Estimated by a model fitted to DFT

Calculations on the RbIO3(11-20)/YPO4(100) interface with ML-predicted r²SCAN+rVV10 yield a work of separation of 1.05 J/m².
With ML-predicted r²SCAN+rVV10, we obtain for the LaZn(100)/monoclinic Ga2O3(100) interface (remark: this method failed a lab check: work of separation) a work of separation of 1.67 J/m².
Calculations on the PbI2(0001)/YSF(10-10) interface with ML-predicted r²SCAN+rVV10 yield a work of separation of 0.16 J/m².
With ML-predicted r²SCAN+rVV10, we obtain for the TaB2(10-11)/PdAs2(110) interface a work of separation of 1.87 J/m².